Estimates, from a fitted model

ML-estimated bandgap [eV]
LuP2.7As0.3O9 7.04
Ag3KNd2Se5 1.72
Cd0.24Zn0.76S 3.18
ZnSb0.4Bi0.6 0.36
CsPb2Cl2.78Br2.22 4.08
CuH6N2Br2 2.70
Li2InH2Cl5S (Pnma) 4.24
Ba7(SnTe3)5 0.98